Machine-learning estimates, not calculations

Within estimated HSE06, N on the O sublattice and interstitial Mn side by side in polar orthorhombic HfO2 (remark: shallow levels aren't counted) is found to have a +7/+4 charge-state transition energy above the VBM of 0.76 eV.
A Pd_C substitution beside a boron atom occupying a silicon site in 4H-SiC (P63mc) was studied in ML-estimated HSE06 (remark: shallow levels aren't counted), where its +1/0 ionization level above the VBM equals 1.15 eV.